Neural-network predictions for real and hypothetical materials.

## rynersonite (CaTa2O6)
ML-DFT-HSE06 results
εs: 40.5

## TlBa2YCu2O7 [#25]
ML-DFT-r2SCAN results
electron effective mass m*: 0.90 m_e